These calculated values have been blurred a little, so none is exact.

The conduction band offset of Sr2Ta2O7 with respect to CaMg2Bi2 that approximate r2SCAN+rVV10 with HSE06 band edges assigns to the orthorhombic Sr2Ta2O7(010)/trigonal CaMg2Bi2(0001) heterojunction is about -1.2 eV.
The conduction band offset of CdSe with respect to Cs2TeCl6 obtained with approximate r2SCAN+rVV10 with HSE06 band edges for F-43m CdSe(110) on Fm-3m Cs2TeCl6(110) is about -0.84 eV.
The approximate r2SCAN+rVV10 with HSE06 band edges number for the conduction band offset of MgTe2 with respect to SrS of the cubic MgTe2(100)/cubic SrS(100) heterojunction is -1.39 eV.
For reference, the approximate r2SCAN+rVV10 with HSE06 band edges conduction band offset of ZnS with respect to BaSe3 for the hexagonal ZnS(10-10) [4H polytype]/tetragonal BaSe3(100) heterojunction is about 0.77 eV.
In this work, the conduction band offset of Ca2PI with respect to HfS2 for the rhombohedral Ca2PI(0001)/trigonal HfS2(0001) heterojunction at the approximate r2SCAN+rVV10 with HSE06 band edges level is about 1.95 eV.
Q: What is the approximate r2SCAN+rVV10 with HSE06 band edges conduction band offset of BeO with respect to ZnTe for the hexagonal BeO(11-20)/cubic ZnTe(110) heterojunction? A: about 3.91 eV.
Approximate r2SCAN+rVV10 with HSE06 band edges | the tetragonal ZnSnAs2(101)/tetragonal Ba2ZnN2(110) heterojunction | conduction band offset of ZnSnAs2 with respect to Ba2ZnN2 | 0.06 eV
Modelling the cubic Y2Ti2O7(100)/HfO2(100) (Pca2_1) heterojunction with approximate r2SCAN+rVV10 with HSE06 band edges, one finds that the conduction band offset of Y2Ti2O7 with respect to HfO2 is about -2.5 eV.
Q: What is the approximate r2SCAN+rVV10 with HSE06 band edges conduction band offset of Ag2BaSnSe4 with respect to CaIn2P2 for the orthorhombic Ag2BaSnSe4(010)/hexagonal CaIn2P2(0001) heterojunction? A: about 0.21 eV.
The approximate r2SCAN+rVV10 with HSE06 band edges data give the conduction band offset of Sr3P4 with respect to Ge for the orthorhombic Sr3P4(110)/cubic Ge(100) heterojunction as 0.0 eV.
System: F-43m AlP(110) on Pna21 ZnGeN2(010); functional: approximate r2SCAN+rVV10 with HSE06 band edges; conduction band offset of AlP with respect to ZnGeN2: about 0.2 eV.
For reference, the approximate r2SCAN+rVV10 with HSE06 band edges conduction band offset of InSe with respect to Ca4Bi2O for the InSe(0001) (P6_3/mmc)/tetragonal Ca4Bi2O(001) heterojunction is about -1.47 eV.
For a system consisting of the rhombohedral Sr3P2O8(0001)/orthorhombic BaPdS2(110) heterojunction, the approximate r2SCAN+rVV10 with HSE06 band edges conduction band offset of Sr3P2O8 with respect to BaPdS2 is about 3.66 eV.
This section concerns the cubic In2O3(100)/cubic SnTe(100) heterojunction, whose conduction band offset of In2O3 with respect to SnTe in approximate r2SCAN+rVV10 with HSE06 band edges is -0.6 eV.
Evaluating the conduction band offset of GeO2 with respect to FeP2 for P3121 GeO2(10-10) on Pnnm FeP2(001) with approximate r2SCAN+rVV10 with HSE06 band edges gives 1.8 eV.
The short answer is that the approximate r2SCAN+rVV10 with HSE06 band edges conduction band offset of CuGaSe2 with respect to SnO for the tetragonal CuGaSe2(110)/tetragonal SnO(001) heterojunction is 0.49 eV.
The conduction band offset of Cu2CdSiTe4 with respect to AgLaOS obtained with approximate r2SCAN+rVV10 with HSE06 band edges for I-42m Cu2CdSiTe4(001) on P4/nmm AgLaOS(001) is -0.46 eV.
